Learned estimates of DFT results for possibly hypothetical materials (not calculations):

U7Pu8CaK14N30 in P-1, No. 2 | ML-r2SCAN | high-frequency dielectric constant ε∞ (r2SCAN): 7.7
Co3V4GeF16 in C2/c, No. 15 | ML-HSE06 | electronic dielectric constant: 2.6
VZrMg2O6 in P1, No. 1 | ML-HSE06 | electronic dielectric constant: 4.3
potassium phosphide (K3P) in P4/mmm, No. 123 | ML-r²SCAN and r²SCAN+rVV10 | electronic dielectric constant: 5.5
TiMgRb3Br9 in P6322, No. 182 | ML-r2SCAN | electronic dielectric constant: 3.4
HgCd3Be2Te4Se2 in Cmc21, No. 36 | ML-r2SCAN | electronic dielectric constant: 7.7
Ta2Fe4O11 in P-1, No. 2 | ML-HSE06 | electronic dielectric constant: 5.2
In7BP8 in I4cm, No. 108 | ML-r2SCAN | electronic dielectric constant: 10